Estimates, from a fitted model

# ML-estimated Debye θ [K]; ML-estimated volume per atom [Å^3]
H3CAlN, 415, 10.97
In2BaSiS6, 245, 24.3
Mg13Pr, 356, 24.4
SnCl4, 135, 31.7
Eu2HoP3Pt3, 231, 19.59
Ga2LaOs2, 237, 18.62
GeB5Br11Fe3, 160, 23.9
Si7Mo3, 754, 13.41